Learned estimates of DFT results for possibly hypothetical materials (not simulated directly):

CuAu(101) on an aluminum nitride (11−20) substrate / ML-r2SCAN+rVV10 (remark: this method failed a lab check) / work of separation W_sep: 1.62 J m-2
calcium(111) on a beryllium aluminate (100) substrate / ML-r2SCAN+rVV10 (remark: this method failed a lab check) / work of separation W_sep: 1.89 J m-2
Sr(111) on YF3(111) (β-YF3 structure) / ML-r2SCAN+rVV10 (remark: this method failed a lab check) / work of separation W_sep: 0.76 J m-2
palladium(001) on a N-terminated Ti3AlN(001) substrate / ML-r2SCAN+rVV10 (remark: this method failed a lab check) / work of separation W_sep: 4.28 J m-2
nickel monoaluminide (110) on a B-terminated vanadium diboride (0001) substrate / ML-r2SCAN+rVV10 (remark: this method failed a lab check) / work of separation W_sep: 3.52 J m-2
silver(111) on an YLF(101) substrate / ML-r2SCAN+rVV10 (remark: this method failed a lab check) / work of separation W_sep: 0.38 J m-2
nickel(111) on a dititanium nitride (101) substrate / ML-r2SCAN+rVV10 (remark: this method failed a lab check) / work of separation W_sep: 3.63 J m-2
RuAl(110) on Mo-ended SrMoO3(001) (cubic perovskite structure) / ML-r2SCAN+rVV10 (remark: this method failed a lab check) / work of separation W_sep: 2.52 J m-2